Neural-network predictions for real and hypothetical materials (not simulated directly)

Task: estimate the ML-r²SCAN+rVV10 result for amorphous Si85Zn10Co5 oxynitride with 74% N (remark: a learned potential made the glass).
Answer: formation energy -1.4 eV/atom